Values estimated by a neural network for materials that may not exist (not simulated directly)

As$_{4}$Ga$_{7}$In$_{2}$Sc$_{3}$Sr$_{4}$ in P-4m2, #115 was studied in ML-r2SCAN, where its bulk modulus B equals 57 GPa. Within ML-r2SCAN, platinum silicide in Pnma, #62 is found to have an average linear thermal expansion coefficient at 300 K of 9 ppm/K. amorphous SiO2/HfO2 with an oxide layer of 50% Dy and 50% Tb was studied in ML-r2SCAN (remark: a learned potential made the glass; this method failed a lab check; the HfO2 is largely crystalline), where its threshold-voltage change (ΔV$_{TH}$) equals -0.40 V. Within ML-r2SCAN, a V$_{S}^{0}$ center in La$_{2}$S$_{3}$Y in Pbam, #55 (S-rich) is found to have a formation enthalpy of 4.9 eV. Within ML-r2SCAN with HSE06's shift, glassy Hf$_{28.3}$Mg$_{7.5}$O$_{64.2}$ (remark: a learned potential made the glass; this method failed a lab check) is found to have a predicted Tauc gap of 5.6 eV. Within ML-HSE06, Na8MnGa7O16(OH)4 in P1 is found to have a predicted electronic band gap of 2.0 eV. Within ML-r2SCAN, a dilute solid solution of gallium in niobium is found to have a ΔH$_{sol}$ (elemental solute reference) of -0.8 eV. Within ML-HSE06, glassy germanium-silicon-arsenic (12 at.% Ge, 64 at.% Si and 24 at.% As) (remark: a learned potential made the glass) is found to have a predicted gap without tail states of 2.0 eV. the As$_{2}$K$_{2}$Sn(110) surface in Ibam, #72 (from the bulk band edges) was studied in ML-r2SCAN+rVV10, where its IP equals 2.6 eV. Li$_{3}$Mg$_{4}$Pd$_{4}$ScSn$_{4}$ in F-43m, #216 was studied in ML-r2SCAN, where its shear modulus of elasticity equals 42 GPa. Ga$_{2}$O$_{3}$(11−20) (corundum structure) covered by Sn(100) was studied in ML-r2SCAN+rVV10 (remark: this method failed a lab check), where its W$_{sep}$ equals 0.6 J m⁻². GaSi$_{3}$Y$_{4}$ in Pmm2, #25 was studied in ML-r2SCAN, where its bulk modulus B equals 88 GPa. LiF(001) (rock salt type) covered by Zn(0001) was studied in ML-r2SCAN+rVV10 (remark: this method failed a lab check), where its W$_{sep}$ equals 0.3 J m⁻². A Rh$_{i}$ center in Ag$_{2}$H$_{14}$Mg$_{4}$Rh$_{2}$Sn in P6$_{3}$/mmc, #194 was studied in ML-HSE06 (remark: further charges may be stable), where its E(+1/0) - E$_{VBM}$ equals 1.2 eV. A dilute solid solution of zirconium in omega-phase titanium was studied in ML-r2SCAN, where its ΔH$_{sol}$ (elemental solute reference) equals 0.3 eV. Within ML-r2SCAN+rVV10, the Ta$_{2}$GaC(0001)/SrN$_{6}$(011) interface (remark: this method failed a lab check) is found to have a W$_{sep}$ of 2.9 J m⁻². Within ML-r2SCAN+rVV10 with HSE06 band edges, Zr(0001) on top of CaNb$_{2}$O$_{4}$(100) (remark: this method failed a lab check) is found to have a Schottky barrier Φ$_{n}$ of 1.6 eV. Within ML-r2SCAN, CaCrF$_{7}$Sr in P3m1, #156 (remark: without LO-TO splitting) is found to have a maximum zone-center phonon frequency (no LO-TO splitting) of 594 cm-1. Within ML-r2SCAN+rVV10, At$_{2}$ClH$_{3}$Ra$_{2}$Sr in C2, #5 is found to have a hole effective mass of 1.7 m_e. GeScTe$_{3}$ in R-3, #148 was studied in ML-r2SCAN+rVV10, where its bulk modulus B equals 27 GPa. Within ML-r2SCAN, amorphous S94Y6 oxide (remark: a learned potential made the glass) is found to have a per-atom formation energy of -2.1 eV per atom. Within ML-r2SCAN, a V$_{Cu}^{0}$ center in CuGaSb$_{4}$Si$_{2}$ in I-42m, #121 (Cu-rich) is found to have a formation enthalpy of 0.5 eV. Within ML-r2SCAN+rVV10, without spin-orbit coupling, averaged at 300 K, over all directions, AcLa$_{7}$Nb$_{8}$O$_{48}$Pt$_{8}$ in P-1, #2 is found to have an average effective mass of holes of 4 m_e. Within ML-r2SCAN, Ag$_{8}$Cu$_{3}$GaPd$_{4}$ in R3m, #160 is found to have a predicted electronic band gap of 0.0 eV.